# Predictions of a model fitted to DFT (not calculations)

When orthorhombic Cs3ScAs2 (space group Ibam) (for T = 300 K) is calculated with ML-r²SCAN+rVV10, the κL (isotopically pure) is 0.7 W m-1 K-1. When monoclinic Ba5Li5ScSe9 (space group C2/m) (for T = 300 K) is calculated with ML-r²SCAN+rVV10, the κL (isotopically pure) is 1.9 W m-1 K-1. We ran ML-DFT (r2SCAN) on orthorhombic GaCl2F (space group Immm) (for T = 300 K) and found that its κL (isotopically pure) is 6 W m-1 K-1. When Ba3Sc2N4 (space group P212121) (at 300 K) is calculated with ML-DFT (r2SCAN), the κL (isotopically pure) is 1.6 W m-1 K-1. When monoclinic Zn2PdF8 (space group C2/m) (for T = 300 K) is calculated with ML-DFT (r2SCAN), the κL (isotopically pure) is 3.1 W m-1 K-1. When tetragonal Rb2HfI5Br (space group I4mm) (for T = 300 K) is calculated with ML-r²SCAN+rVV10, the κL (isotopically pure) is 0.29 W m-1 K-1. When monoclinic calcium thiosilicate (space group P21/c) is calculated with ML-DFT (r2SCAN), the average lattice thermal conductivity κL at 300 K without isotope scattering (Boltzmann transport equation, r2SCAN) is 1.0 W m-1 K-1. When rhombohedral BaCaMgH6 (space group R3) (for T = 300 K) is calculated with ML-DFT (r2SCAN), the κL (isotopically pure) is 4 W m-1 K-1. When Ca4Y7ScSe16 (space group P2) (at 300 K) is calculated with ML-r²SCAN+rVV10, the κL (isotopically pure) is 2.8 W m-1 K-1. We ran ML-r²SCAN+rVV10 on tetragonal Zn2SiS4 (space group P-42m) (temperature: 300) and found that its average lattice thermal conductivity κL at 300 K without isotope scattering (Boltzmann transport equation, r2SCAN) is 14 W m-1 K-1. We ran ML-r²SCAN+rVV10 on monoclinic BeCd2Sb2Te4Se2 (space group C2) and found that its average lattice thermal conductivity κL at 300 K without isotope scattering (Boltzmann transport equation, r2SCAN) is 1.3 W m-1 K-1. We ran ML-r²SCAN+rVV10 on tetragonal beryllium arsenide (space group I-4) (temperature: 300) and found that its average lattice thermal conductivity κL at 300 K without isotope scattering (Boltzmann transport equation, r2SCAN) is 25 W m-1 K-1.